These calculated values have been blurred a little, so none is exact

approximate HSE06 predicts that an Y–F defect pair (Y_Hf–F_O) in monoclinic hafnium oxide [P21/c, #14] has a complex binding energy ((F_O-Y_Hf)^{+1} from F_O^{+1} + Y_Hf^{0}, positive if bound) of 0.14 eV.

approximate HSE06 gives a Si–Li defect pair (Si_Ga–Li_Ga) in beta-gallium oxide [C2/m, #12] a complex binding energy ((Li_Ga-Si_Ga)^{+1} from Li_Ga^{0} + Si_Ga^{+1}, positive if bound) of -0.09 eV.

approximate HSE06 predicts that a Hf–B defect pair (Hf_Si–B_Si) in β-silicon nitride has a complex binding energy ((B_Si-Hf_Si)^{0} from B_Si^{0} + Hf_Si^{0}, positive if bound) of 0.56 eV.

approximate HSE06 predicts that a F–C defect pair (F_O–C_Al) in sapphire (alumina) (remark: C_Al–F_O can rearrange into a lower defect) has a complex binding energy ((C_Al-F_O)^{+3} from C_Al^{+2} + F_O^{+1}, positive if bound) of 0.27 eV.

approximate HSE06 gives Ge on La's site next to N on O's site in hexagonal La2O3 [P-3m1] a complex binding energy (Fermi level in the middle of the gap, positive if bound) of 1.19 eV.

approximate HSE06 predicts that a vacancy–Cu defect pair (Va_O–Cu_Zn) in B4 zinc oxide has a complex binding energy (neutral pair from neutral constituents, positive if bound) of 0.09 eV.

approximate HSE06 gives Sc on Ga's site next to Zn on Ga's site in wurtzite GaN [P63mc] a complex binding energy (Fermi level in the middle of the gap, positive if bound) of 0.41 eV.

approximate HSE06 gives C on O's site next to S on O's site in alpha-quartz SiO2 [P3221] (remark: C_O–S_O(+3) may not be converged; S_O(+2) may not be converged; the host may rearrange around S_O(+2)) a complex binding energy (Fermi level at the valence band maximum, positive if bound) of 0.64 eV.

approximate HSE06 gives a Si–Si defect pair (Si_In–Si_In) in bixbyite indium oxide a complex binding energy (neutral pair from neutral constituents, positive if bound) of 0.98 eV.

approximate HSE06 gives a Si–Mg defect pair (Si_C–Mg_C) in diamond (carbon) a complex binding energy (neutral pair from neutral constituents, positive if bound) of 2.34 eV.

approximate HSE06 predicts that a Mg–Mg defect pair (Mg_In–Mg_In) in zinc-blende indium phosphide [F-43m, #216] has a complex binding energy (Fermi level at the conduction band minimum, positive if bound) of -0.2 eV.

approximate HSE06 predicts that a Cu–C defect pair (Cu_i–C_Si) in diamond cubic silicon has a complex binding energy ((C_Si-Cu_i)^{+1} from C_Si^{0} + Cu_i^{+1}, positive if bound) of -0.55 eV.

approximate HSE06 gives a Te–Mg defect pair (Te_P–Mg_Ga) in cubic gallium phosphide a complex binding energy ((Mg_Ga-Te_P)^{0} from Mg_Ga^{-1} + Te_P^{+1}, positive if bound) of 0.79 eV.

approximate HSE06 gives a Li–Sn defect pair (Li_i–Sn_Ge) in diamond-cubic germanium [Fd-3m, #227] a complex binding energy ((Sn_Ge-Li_i)^{+1} from Sn_Ge^{0} + Li_i^{+1}, positive if bound) of 0.47 eV.

approximate HSE06 predicts that an Al–Al defect pair (Al_Zn–Al_Ga) in IGZO (InGaZnO4) [P2/m, #10] (an ordered alloy) has a complex binding energy (Fermi level at the conduction band minimum, positive if bound) of -0.22 eV.

approximate HSE06 predicts that a vacancy of O next to interstitial H in HfSiO4 [I41/amd] has a complex binding energy (neutral pair from neutral constituents, positive if bound) of 2.15 eV.

approximate HSE06 predicts that a Be–B defect pair (Be_Si–B_C) in 4H-silicon carbide [P63mc, #186] (remark: B_C–Be_Si can rearrange into a lower defect) has a complex binding energy ((B_C-Be_Si)^{-3} from B_C^{-1} + Be_Si^{-2}, positive if bound) of -2.2 eV.

approximate HSE06 predicts that an Y–La defect pair (Y_Hf–La_Hf) in ordered Hf0.5Zr0.5O2 [Pc, #7] (an ordered alloy) has a complex binding energy ((La_Hf-Y_Hf)^{0} from La_Hf^{0} + Y_Hf^{0}, positive if bound) of 1.09 eV.

approximate HSE06 predicts that a H–Na defect pair (H_i–Na_Sr) in antiferrodistortive strontium titanate (remark: sensitive to the host's soft mode; the perfect host can distort, which the reference lacks) has a complex binding energy ((Na_Sr-H_i)^{0} from Na_Sr^{-1} + H_i^{+1}, positive if bound) of 0.01 eV.

approximate HSE06 predicts that a vacancy of O next to a vacancy of Zr in monoclinic ZrO2 [P21/c] (remark: the host may rearrange around v_O–v_Zr(0); the host may rearrange around v_Zr(-2); v_Zr can rearrange into a lower defect) has a complex binding energy ((Va_O-Va_Zr)^{0} from Va_O^{+2} + Va_Zr^{-2}, positive if bound) of 2.46 eV.

approximate HSE06 gives a S–O defect pair (S_N–O_N) in c-boron nitride a complex binding energy (neutral pair from neutral constituents, positive if bound) of 1.98 eV.

approximate HSE06 gives a vacancy–Si defect pair (Va_As–Si_Ga) in zinc-blende gallium arsenide (remark: Si_Ga–v_As can rearrange into a lower defect; v_As can rearrange into a lower defect) a complex binding energy (neutral pair from neutral constituents, positive if bound) of 1.1 eV.

approximate HSE06 predicts that Na on Cu's site next to a vacancy of Cu in Cu2O [Pn-3m] (remark: the host may rearrange around v_Cu(0)) has a complex binding energy (Fermi level at the valence band maximum, positive if bound) of 0.64 eV.

approximate HSE06 gives a Ti–Be defect pair (Ti_Al–Be_Al) in 2H-aluminum nitride a complex binding energy ((Be_Al-Ti_Al)^{0} from Be_Al^{-1} + Ti_Al^{+1}, positive if bound) of 0.9 eV.